amorphous Sb16As9Se66S9 by ML-r2SCAN+rVV10 (remark: a learned potential made the glass) -> Young's modulus (Y) 15.8 GPa
a-Hf0.38Zr0.27Al0.2La0.15O1.825 by ML-r2SCAN+rVV10 (remark: a learned potential made the glass) -> Young's modulus (Y) 130 GPa
amorphous Si65N25H10 at 2.381 g/cm³ by ML-r2SCAN+rVV10 (remark: a learned potential made the glass) -> Young's modulus (Y) 128 GPa
a-Hf0.83Si0.17OxNy (N/(N+O) = 0.45) by ML-r2SCAN+rVV10 (remark: a learned potential made the glass) -> Young's modulus (Y) 159 GPa
a-Ta0.5Nb0.26Bi0.24O2.26 by ML-r2SCAN+rVV10 (remark: a learned potential made the glass) -> Young's modulus (Y) 73 GPa
amorphous Ge24In15Te28Se33 by ML-r2SCAN+rVV10 (remark: a learned potential made the glass) -> Young's modulus (Y) 25.6 GPa
a-In9Te91 by ML-r2SCAN+rVV10 (remark: a learned potential made the glass) -> Young's modulus (Y) 20.2 GPa
a-Si0.54Zr0.2Al0.18B0.08O1.87 by ML-r2SCAN+rVV10 (remark: a learned potential made the glass) -> Young's modulus (Y) 73 GPa
a-Si0.72Mg0.28OxNy (N/(N+O) = 0.7) by ML-r2SCAN+rVV10 (remark: a learned potential made the glass) -> Young's modulus (Y) 184 GPa
a-Zr0.38La0.25Te0.26Pb0.11O1.765 by ML-r2SCAN+rVV10 (remark: a learned potential made the glass) -> Young's modulus (Y) 67 GPa
a-Pb0.43Ti0.32Zr0.17Hf0.08O1.57 by ML-r2SCAN+rVV10 (remark: a learned potential made the glass) -> Young's modulus (Y) 62 GPa
amorphous Ti71Nb20Si9 oxide by ML-r2SCAN+rVV10 (remark: a learned potential made the glass) -> Young's modulus (Y) 104 GPa